Machine-learning estimates, not calculations

| Formula | Theory | Remark | Ideal work of separation (W_sep) [J m-2] |
|---|---|---|---|
| tetragonal YSi2(001) on top of cubic ZnS(100) | estimated r2SCAN+rVV10 | this method failed a lab check: work of separation | 1.58 |
| R-3c LaCuO3(01-12) on Pm-3m SrTiO3(100) | estimated r2SCAN+rVV10 | this method failed a lab check: work of separation | 3.21 |
| Os(0001) on top of LuRh2(100) | estimated r2SCAN+rVV10 | - | 4.28 |
| NiAl(110) on top of PtSb(10-11) | estimated r2SCAN+rVV10 | - | 2.37 |
| R-3m AgInO2(01-12) on P42/mnm SnO2(100) | estimated r2SCAN+rVV10 | - | 1.22 |
| PdSb2(100) on top of LaSF(001) | estimated r2SCAN+rVV10 | this method failed a lab check: work of separation | 0.47 |
| GdScO3(100) on top of LaN(100) | estimated r2SCAN+rVV10 | - | 1.01 |
| hexagonal NbN(10-11) on top of CdF2(111) | estimated r2SCAN+rVV10 | this method failed a lab check: work of separation | 2.27 |
| V3Sb(110) on top of LaSn3(110) | estimated r2SCAN+rVV10 | - | 3.72 |
| ThNi2(0001) on top of SrY2O4(001) | estimated r2SCAN+rVV10 | this method failed a lab check: work of separation | 1.41 |
| Fm-3m KF(100) on C2/c BiVO4(010) | estimated r2SCAN+rVV10 | - | 0.58 |
| Ni3Si(110) on top of MgPd(100) | estimated r2SCAN+rVV10 | - | 3.52 |
| CuAu3(100) on top of NdTe(100) | estimated r2SCAN+rVV10 | - | 1.72 |
| VB2(10-11) on top of Pa(110) | estimated r2SCAN+rVV10 | - | 4.03 |
| Im-3m Li(110) on Pm-3m Ba3SnO(110) | estimated r2SCAN+rVV10 | - | 0.68 |
| LaInO3(110) on top of ScAl3C3(0001) | estimated r2SCAN+rVV10 | - | 2.63 |
| hexagonal GaN(10-10) on top of GeF2(101) | estimated r2SCAN+rVV10 | - | 1.24 |
| AuSn(10-11) on top of ThSe2(100) | estimated r2SCAN+rVV10 | this method failed a lab check: work of separation | 0.57 |
| I4/mcm Zr2Ni(110) on Pnnm FeAs2(001) | estimated r2SCAN+rVV10 | this method failed a lab check: work of separation | 4.26 |
| MgV2O6(001) on top of cubic GaN(100) | estimated r2SCAN+rVV10 | - | 2.28 |
| rhombohedral CuAlO2(11-20) on top of La2Pd2O5(110) | estimated r2SCAN+rVV10 | - | 1.61 |
| Sn(110) on top of YH2(111) | estimated r2SCAN+rVV10 | - | 1.37 |
| TaRu(111) on top of AlP(111)A | estimated r2SCAN+rVV10 | this method failed a lab check: work of separation | 3.3 |
| Ta2Ni(110) on top of Li(110) | estimated r2SCAN+rVV10 | - | 2.3 |